Surrogate-model predictions

Formula  Theory  Remark  Interfacial work of separation [J/m2]
Pt2Ge3(100) [Pnma]/NbRuSb(110) [F-43m]  ML-r2SCAN+rVV10  this method failed a lab check: work of separation  2.9
ZrO2(111) [Fm-3m]/RbHoO2(0001) [R-3m]  ML-r2SCAN+rVV10  -  0.3
Ir(111)/B-terminated ScB2(0001) (aluminium diboride type)  ML-r2SCAN+rVV10  this method has passed no lab check, and failed one on pairs that react  5.2
Ru(0001)/Ti2N(110) (anti-rutile type)  ML-r2SCAN+rVV10  this method has passed no lab check, and failed one on pairs that react  3.9
Ru2Si(001) [Pnma]/HoS(100) [Fm-3m]  ML-r2SCAN+rVV10  -  2.4
TbZn(110) [Pm-3m]/PbI2(0001) [P63mc]  ML-r2SCAN+rVV10  this method failed a lab check: work of separation  1
P-3m1 Ti2O(0001) on I-4 Ti3Ge(101)  ML-r2SCAN+rVV10  -  4
Na(111) [Im-3m]/W2C(010) [Pbcn]  ML-r2SCAN+rVV10  -  1.9